Cd2GeO6Pb (R3) by ML-r2SCAN meta-GGA -> hole eff. mass (c direction) 4 m0
BBrN2Ni2 (Pnma) by ML-r2SCAN meta-GGA -> hole eff. mass (c direction) 2.6 m0
BaSn4Te5 (I4/mmm) by ML-r²SCAN+rVV10 -> hole eff. mass (c direction) 0.5 m0
AgS3ScSr (C2/m) by ML-r²SCAN+rVV10 -> hole eff. mass (c direction) 0.6 m0
AsCoO6Sb (P4_2nm) by ML-r²SCAN+U -> hole eff. mass (c direction) 19 m0
Fr2Tl3Hg15Ge2Cl39 (I4cm) by ML-r²SCAN+rVV10 -> hole eff. mass (c direction) 8 m0
α-B5CsO8 by ML-r²SCAN+U -> hole eff. mass (c direction) 8 m0
NaTlUO4 (I4mm) by ML-r2SCAN meta-GGA -> hole eff. mass (c direction) 1.6 m0
IrLi3Na3Pa4S13 (P1) by ML-r²SCAN+rVV10 -> hole eff. mass (c direction) 8 m0
AsLuO6Sn (P-31c) by ML-r2SCAN meta-GGA -> hole eff. mass (c direction) 2.8 m0
BAl3N4 (Cm) by ML-r2SCAN meta-GGA -> hole eff. mass (c direction) 1.9 m0
Al2O7Si2 (Fdd2) by ML-r2SCAN meta-GGA -> hole eff. mass (c direction) 5 m0
Br8Cs2IrNbS7 (Pmm2) by ML-r²SCAN+rVV10 -> hole eff. mass (c direction) 6 m0
AuCuGa2Se4 (I-4) by ML-r2SCAN meta-GGA -> hole eff. mass (c direction) 0.5 m0
GaO3V (Pnma) by ML-r²SCAN+U -> hole eff. mass (c direction) 6 m0
H2HfO6Te (P1) by ML-r2SCAN meta-GGA -> hole eff. mass (c direction) 2.9 m0
SrTlLiTe3 (Pmmm) by ML-r²SCAN+rVV10 -> hole eff. mass (c direction) 1.2 m0
Al2LiN7Si2Sr3 (P-1) by ML-r2SCAN meta-GGA -> hole eff. mass (c direction) 1.6 m0
Ag2Al6Cl24Cs3K (P2/c) by ML-r²SCAN+rVV10 -> hole eff. mass (c direction) 13 m0
HfSe5Sr2Zn (Cmc2_1) by ML-r2SCAN meta-GGA -> hole eff. mass (c direction) 0.8 m0
Cs2F4I2Rh (I4/mmm) by ML-r2SCAN meta-GGA -> hole eff. mass (c direction) 2.2 m0
Cr3Cs2Te4 (Fmm2) by ML-r2SCAN meta-GGA -> hole eff. mass (c direction) 9 m0
C18H28N2O2 (P-1) by ML-r²SCAN+rVV10 -> hole eff. mass (c direction) 5 m0
C4GeN4Si7 (P6_3) by ML-r2SCAN meta-GGA -> hole eff. mass (c direction) 1.7 m0
F2Ge2H8N2O6 (C2/c) by ML-r²SCAN+rVV10 -> hole eff. mass (c direction) 5 m0
SrZn2(AsO4)2 (R-3) by ML-r2SCAN meta-GGA -> hole eff. mass (c direction) 5 m0
AgCr2O8Tl (I-4m2) by ML-r2SCAN meta-GGA -> hole eff. mass (c direction) 5 m0
Cs3InZn8 (I-4m2) by ML-r2SCAN meta-GGA -> hole eff. mass (c direction) 1.7 m0
H2S3Sr2 (P-3m1) by ML-r²SCAN+rVV10 -> hole eff. mass (c direction) 2.4 m0
Cd2SnSiSb4 (I-4) by ML-r2SCAN meta-GGA -> hole eff. mass (c direction) 0.24 m0
Fe2Li2S3Se (P3m1) by ML-r2SCAN meta-GGA -> hole eff. mass (c direction) 7 m0
Fe3H4O2 (C2/m) by ML-r²SCAN+U -> hole eff. mass (c direction) 8 m0